Surrogate-model predictions

## Fm-3m lanthanum dihydride (111)/P4/mmm manganese aluminum (001) interface
surrogate r2SCAN+rVV10 results
work of separation per unit area: 1.88 J m⁻²

## Pm-3m SrTl (110)/I4/mcm pentatungsten trisilicide (110) interface
surrogate r2SCAN+rVV10 results
work of separation per unit area: 2.16 J m⁻²

## P63/mmc trititanium aluminide (10-10)/Fm-3m lithium fluoride (100) interface
surrogate r2SCAN+rVV10 results
remark: this method failed a lab check: work of separation
work of separation per unit area: 0.91 J m⁻²

## Fddd titanium digermanide (010)/R-3c titanium(III) oxide (0001) interface
surrogate r2SCAN+rVV10 results
work of separation per unit area: 1.97 J m⁻²

## P6/mmm YCu5 (10-10)/Cmc21 rubidium trisulfide (100) interface
surrogate r2SCAN+rVV10 results
remark: this method failed a lab check: work of separation
work of separation per unit area: 2.44 J m⁻²

## Pnma iron carbide (010)/Pm-3m nickel monoaluminide (110) interface
surrogate r2SCAN+rVV10 results
work of separation per unit area: 3.55 J m⁻²

## I41md niobium arsenide (001)/I41/amd Zr9S2 (001) interface
surrogate r2SCAN+rVV10 results
work of separation per unit area: 4.25 J m⁻²

## F-43m YNiSb (110)/I-42d copper gallium diselenide (110) interface
surrogate r2SCAN+rVV10 results
work of separation per unit area: 1.41 J m⁻²